Machine-learning estimates, not calculations

[ML-r²SCAN+rVV10] Nb5Si3(101)/ThRh3(111): interfacial work of separation = 4.18 J m⁻²